Task: estimate the ML model of a learned potential result for amorphous Si81Ta12La7 oxide.
Answer: density 3.0 g/cm³

Task: estimate the ML-r²SCAN+rVV10 with HSE06 band edges result for NdHg (110) on BiOF (001) (remark: this method failed a lab check; 4f levels left out).
Answer: electron barrier 0.4 eV

Task: estimate the ML-r²SCAN+rVV10 result for orthorhombic Sc1 Te3 Tl1 Zn1 [Cmcm].
Answer: formation energy -0.9 eV/atom

Q: What does ML-r2SCAN meta-GGA give for a neutral vacancy on the oxygen sublattice ($\mathrm{V_{O}}$) in monoclinic Be1 Hg2 O5 Zn2 [Cc] (O-rich regime)?
A: The formation energy is 1.5 eV.